Machine-learning estimates for materials that may not exist:

Q: What does ML-r²SCAN give for La3Al12Pd intermetallic (I-4m2)?
A: The bulk resistivity at room temperature is 36 μΩ cm.

Task: estimate the ML-r²SCAN result for ThTiBi2 intermetallic (P4/nmm).
Answer: bulk resistivity at room temperature 47 μΩ cm

Task: estimate the ML-PBEsol result for La3PS2 (P-3m1).
Answer: bulk resistivity at room temperature 17 μΩ cm

Q: What does ML-PBEsol give for Al4Mn3Pd2Sn4Y12 (I-4m2)?
A: The bulk resistivity at room temperature is 201 μΩ cm.

Q: What does ML-r²SCAN give for the dysprosium copper germanide DyCuGe (P6_3/mmc)?
A: The bulk resistivity at room temperature is 39 μΩ cm.

Q: What does ML-PBEsol with spin–orbit coupling give for OsPt intermetallic (Pmma)?
A: The bulk resistivity at room temperature is 18 μΩ cm.

Q: What does ML-r²SCAN give for NaMn6 intermetallic (P6_3/mmc)?
A: The bulk resistivity at room temperature is 79 μΩ cm.

Q: What does ML-r²SCAN give for NiZn2Al6 intermetallic (P-62m)?
A: The bulk resistivity at room temperature is 10 μΩ cm.

Q: What does ML-r²SCAN give for BaPt2Ge (Pmmn)?
A: The bulk resistivity at room temperature is 26 μΩ cm.

Q: What does ML-r²SCAN give for Zr7Tl2C6 (R-3m)?
A: The bulk resistivity at room temperature is 25 μΩ cm.

Q: What does ML-r²SCAN give for Hf4Ti2Al3CoCu2 (I4/mmm)?
A: The bulk resistivity at room temperature is 77 μΩ cm.

Task: estimate the ML-r²SCAN result for Al10Ge3ScYZn (P-3m1).
Answer: bulk resistivity at room temperature 15 μΩ cm

Task: estimate the ML-PBEsol with spin–orbit coupling result for La3Ho3Sb2C2 (Pm-3m).
Answer: bulk resistivity at room temperature 67 μΩ cm

Q: What does ML-r²SCAN give for the zirconium gallium carbide Zr4GaC2 (Cmcm)?
A: The bulk resistivity at room temperature is 39 μΩ cm.

Q: What does ML-r²SCAN give for yttrium monotelluride (Fm-3m)?
A: The bulk resistivity at room temperature is 48 μΩ cm.

Task: estimate the ML-r²SCAN result for Y3Pd4Ge4 (Immm).
Answer: bulk resistivity at room temperature 57 μΩ cm

Task: estimate the ML-PBEsol with spin–orbit coupling result for CuAg2Mo3Pd18 (P4/mmm).
Answer: bulk resistivity at room temperature 33 μΩ cm

Q: What does ML-PBEsol give for dichromium carbide (P-3m1)?
A: The bulk resistivity at room temperature is 35 μΩ cm.

Q: What does ML-PBEsol with spin–orbit coupling give for Ba2PbGe2 (P4/mbm)?
A: The bulk resistivity at room temperature is 76 μΩ cm.

Q: What does ML-r²SCAN give for Rh6Au7Th16 (Fm-3m)?
A: The bulk resistivity at room temperature is 134 μΩ cm.

Q: What does ML-PBEsol with spin–orbit coupling give for the platinum titanium phosphide Pt5TiP (P4/mmm)?
A: The bulk resistivity at room temperature is 46 μΩ cm.

Q: What does ML-PBEsol with spin–orbit coupling give for Mn3Fe5As10 (Amm2)?
A: The bulk resistivity at room temperature is 105 μΩ cm.

Q: What does ML-PBEsol give for the cobalt rhodium silicide Co2RhSi (F-43m)?
A: The bulk resistivity at room temperature is 15 μΩ cm.

Task: estimate the ML-r²SCAN result for the tantalum titanium antimonide Ta2Ti3Sb3 (P4/mmm).
Answer: bulk resistivity at room temperature 50 μΩ cm